Estimates for ideal, clean interfaces

rhombohedral CuAlO<sub>2</sub>(01-12) covered by MgSiAs<sub>2</sub>(001) by surrogate r2SCAN+rVV10 -> work of separation 1.03 J/m²
Bi<sub>2</sub>GeO<sub>5</sub>(110) covered by HoS(100) by surrogate r2SCAN+rVV10 (remark: this method failed a lab check: work of separation) -> work of separation 1.65 J/m²
R-3m MoB2(10-14) on Fm-3m Ir2P(100) by surrogate r2SCAN+rVV10 -> work of separation 4.88 J/m²
Fm-3m Al(111) on I4/mmm KAgO(110) by surrogate r2SCAN+rVV10 (remark: this method failed a lab check: work of separation) -> work of separation 0.8 J/m²
BeSiN<sub>2</sub>(100) covered by Nb<sub>2</sub>O<sub>5</sub>(100) by surrogate r2SCAN+rVV10 -> work of separation 2.62 J/m²
Im-3m Li(100) on Pm-3m CoAl(100) by surrogate r2SCAN+rVV10 -> work of separation 2.86 J/m²
film of Y(0001) on Zr-terminated orthorhombic perovskite-type CaZrO<sub>3</sub>(010) by surrogate r2SCAN+rVV10 (remark: this method failed a lab check: a work of adhesion's change between two substrates) -> work of separation 1.91 J/m²
film of CoAl(110) on SiO<sub>2</sub>(001) (α-cristobalite type) by surrogate r2SCAN+rVV10 (remark: this method failed a lab check: a work of adhesion's change between two substrates) -> work of separation 2.09 J/m²
film of Os(0001) on TiO2-terminated cubic perovskite-type SrTiO<sub>3</sub>(001) by surrogate r2SCAN+rVV10 (remark: this method failed a lab check: a work of adhesion's change between two substrates) -> work of separation 1.71 J/m²
SrCl<sub>2</sub>(110) covered by Sr(10-11) by surrogate r2SCAN+rVV10 (remark: this method failed a lab check: work of separation) -> work of separation 0.43 J/m²
AlAs(110) covered by Hf<sub>5</sub>Ge<sub>3</sub>(10-10) by surrogate r2SCAN+rVV10 (remark: this method failed a lab check: work of separation) -> work of separation 2.35 J/m²
Ru<sub>5</sub>Si<sub>3</sub>(110) covered by RhTe(10-10) by surrogate r2SCAN+rVV10 -> work of separation 2.62 J/m²
Fm-3m ZrC(100) on P6/mmm TaB2(10-11) by surrogate r2SCAN+rVV10 -> work of separation 2.26 J/m²
CaWO<sub>4</sub>(101) covered by PtSn(10-10) by surrogate r2SCAN+rVV10 (remark: this method failed a lab check: work of separation) -> work of separation 0.53 J/m²
NiFe<sub>2</sub>O<sub>4</sub>(100) [spinel (110)] covered by BaZnF<sub>4</sub>(010) by surrogate r2SCAN+rVV10 -> work of separation 0.88 J/m²
tetragonal BaTiO<sub>3</sub>(100) covered by LaPd<sub>3</sub>(110) by surrogate r2SCAN+rVV10 (remark: this method failed a lab check: work of separation) -> work of separation 1.99 J/m²